Estimates for ideal, clean interfaces

crystal  theory  remark  interface separation energy [J/m²]
LaCu2(0001)/Cu3PSe4(010) stack  estimated r2SCAN+rVV10  this method failed a lab check: work of separation  2.47
FePt(001)/InSb(110) stack  estimated r2SCAN+rVV10  this method failed a lab check: work of separation  2.6
In(101)/Cu3Ge(100) stack  estimated r2SCAN+rVV10  -  1.54
LaCuOS(102)/Ge(100) stack  estimated r2SCAN+rVV10  -  1.03
OsSb2(010)/K2Te(110) stack  estimated r2SCAN+rVV10  -  0.52
TiB(001)/Hf(10-11) stack  estimated r2SCAN+rVV10  -  5.33
Ta2C(0001)/ZrRh3(100) stack  estimated r2SCAN+rVV10  -  6.26
Ni3S2(10-11)/Ag2SeO4(011) stack  estimated r2SCAN+rVV10  this method failed a lab check: work of separation  0.97
Ca3PN(100)/LaVO4(010) stack  estimated r2SCAN+rVV10  -  1.09
TaB2(10-11)/CaMg2N2(0001) stack  estimated r2SCAN+rVV10  this method failed a lab check: work of separation  1.41
C2/m NbSb2(20-1) on P42/mnm SnO2(101)  estimated r2SCAN+rVV10  this method failed a lab check: work of separation  1.4
Zr5Te4(100)/RbErO2(10-14) stack  estimated r2SCAN+rVV10  this method failed a lab check: work of separation  0.52